TiPt₈–Ge(110) interface | ML-DFT-r2SCAN | interfacial energy: -0.40 J/m²
Cr₃Ge–InAs(001) interface | ML-DFT-r2SCAN | interfacial energy: 1.59 J/m²
Nb on N-terminated diamond(001) | ML-DFT-r2SCAN | interfacial energy: 1.66 J/m²
RuGa on BeTe(110) | ML-DFT-r2SCAN | interfacial energy: 0.85 J/m²
MnAlGe–GaAs(001) interface | ML-DFT-r2SCAN | interfacial energy: 1.41 J/m²
NbRh on AlGaAs2(110) | ML-DFT-r2SCAN | interfacial energy: 0.59 J/m²
ScNi₅–GaAs(001) interface | ML-DFT-r2SCAN | interfacial energy: 0.23 J/m²
TaB₂–InGaP₂(110) interface | ML-DFT-r2SCAN | interfacial energy: 1.09 J/m²
Y₂C–AlGaN₂(000-1) interface | ML-DFT-r2SCAN | interfacial energy: -0.91 J/m²
Hf5Sn3 on InAlP2(001) | ML-DFT-r2SCAN | interfacial energy: -0.18 J/m²
Ti₃Cu₄–AlAs(110) interface | ML-DFT-r2SCAN | interfacial energy: 0.36 J/m²
ScSn2 on AlGaSb2(001) | ML-DFT-r2SCAN | interfacial energy: 0.19 J/m²
MoNi3 on BAs(110) | ML-DFT-r2SCAN | interfacial energy: 1.30 J/m²
VPt₂–AlGaSb₂(001) interface | ML-DFT-r2SCAN | interfacial energy: 0.10 J/m²
RhIn–GaP(110) interface | ML-DFT-r2SCAN | interfacial energy: 0.81 J/m²
YAu–β-Ga₂O₃(001) interface | ML-DFT-r2SCAN | interfacial energy: -3.92 J/m²
WGe₂–6H-SiC(0001) interface | ML-DFT-r2SCAN | interfacial energy: 2.06 J/m²
K–β-Ga₂O₃(100) interface | ML-DFT-r2SCAN | interfacial energy: -1.24 J/m²
HfSi2 on BP(001) | ML-DFT-r2SCAN | interfacial energy: 0.97 J/m²
Ti3Sb on Ge(111) | ML-DFT-r2SCAN | interfacial energy: -0.01 J/m²
Ag–GaN(10-10) interface | ML-DFT-r2SCAN | interfacial energy: 1.83 J/m²
ErPt3 on c-BN(110) | ML-DFT-r2SCAN | interfacial energy: 3.52 J/m²
YAu on GaP(001) | ML-DFT-r2SCAN | interfacial energy: -0.47 J/m²
Nb3Au2 on InGaP2(001) | ML-DFT-r2SCAN | interfacial energy: -0.05 J/m²
Nb₃Au₂–CdTe(110) interface | ML-DFT-r2SCAN | interfacial energy: 0.84 J/m²
IrSi on β-Ga2O3(100) | ML-DFT-r2SCAN | interfacial energy: 1.14 J/m²
GdSi–β-Ga₂O₃(100) interface | ML-DFT-r2SCAN | interfacial energy: -3.33 J/m²
TiPt3 on ZnSe(110) | ML-DFT-r2SCAN | interfacial energy: 1.21 J/m²
PdSn₃–Si(001) interface | ML-DFT-r2SCAN | interfacial energy: 0.69 J/m²
Ti2Ga3 on Si(001) | ML-DFT-r2SCAN | interfacial energy: 0.83 J/m²
MgPd on Ga2AsP(001) | ML-DFT-r2SCAN | interfacial energy: 0.73 J/m²
Fe₅Si₃–Si(110) interface, with N segregation | ML-DFT-r2SCAN | interfacial energy: 1.27 J/m²